Predictions of a model fitted to DFT for real and hypothetical materials.

ML-r2SCAN run on monoclinic MgTa₂O(P₄O₁₃)(P₂O₇) (#12) finished: splitting of the top two valence bands = 0.006 eV
ML-r²SCAN+rVV10 run on BaY2MnS5 (I4/mcm) finished: splitting of the top two valence bands = 0.008 eV
ML-r²SCAN+rVV10 run on rhombohedral rubidium thallium chloride RbTlCl₂ (#166) finished: splitting of the top two valence bands = 0.859 eV
ML-r2SCAN run on monoclinic Sr₂Li₂AlGaH₁₂ (#4) finished: splitting of the top two valence bands = 0.166 eV
ML-r2SCAN run on Rb3La2ScO6 (C2/m) finished: splitting of the top two valence bands = 0.005 eV
ML-r²SCAN+rVV10 run on orthorhombic Sr₂SiO₄ (distrontium silicate) (#24) finished: splitting of the top two valence bands = 0.017 eV
ML-r²SCAN+rVV10 run on monoclinic C₁₄H₁₈N₄F₄ (#14) finished: splitting of the top two valence bands = 0.001 eV
ML-r²SCAN+rVV10 run on Zr3F4N4 (P21/c) finished: splitting of the top two valence bands = 0.052 eV